Estimates, from a fitted model

Columns: ML-estimated band gap [electronvolts]; ML-estimated average atomic volume [Å³ per atom]; ML-estimated bulk modulus [GPa]
Cd0.45Mn0.55Te | 2.0 32.0 36.9
AgCd2GaO4 | 1.8 14.53 106
La8Sb2Se13.5S1.5 | 1.4 26.8 60
I3Pb4Sb2 | 0.68 36.9 24.9
Co0.4Ni0.6TiS3 | 0.23 16.84 69
Hg2I7In3Te3 | 2.0 39.5 15.3
Ba0.97Mg0.03Fe1.79Se3 | 0.21 25.2 31.6
Nb2H15N6Cl7 | 3.4 12.95 14.8
ZrTe1.2W0.8O8 | 3.5 13.96 86
Rb5Bi2As3Se10 | 1.1 32.0 20.4
BaCu3Pt4O12 | 0.9 11.33 174
Pr5Zr2Cl9 | 0.72 27.9 37.8
NaBaPO4 | 7.1 13.96 65
P2NaO5 | 7.0 12.58 39.3
La0.1Se2Sm0.9Tl | 1.5 29.5 39.2
Sr4InAg0.97K0.03Se6 | 2.2 27.5 46.0
LaSbSe2O0.85Au0.15 | 0.9 24.0 57
cubic NaCl0.92F0.08 (Fm-3m, #225) | 8.3 21.8 26.3
K3Ba2Gd3Mn2S10 | 2.6 26.1 43.8
La3SiAgTe6.86Se0.14 | 1.3 30.8 44.0
RbSmSiSe4 | 2.6 29.3 23.4
Er3Mo(ClO2)3 | 3.1 15.12 93
Gd3OsBr5O4 | 1.7 21.1 41.3
LiV0.26Ta0.74O3 | 3.5 10.54 117
CaGa2As2 | 0.74 22.8 63
Hg0.1Cd0.9In2S4 | 2.2 22.6 78
KBa0.05Sr0.95VO4 | 3.8 15.89 52
ScCuCa0.0255Zn0.0045O2 | 3.9 12.87 146
RbIPbO4 | 3.4 19.89 23.8
Na0.1K0.9AsSe2 | 1.9 29.5 16.2
HgYb0.4Cr1.6S4 | 1.1 19.81 91
TlNO4 | 3.6 13.76 33.3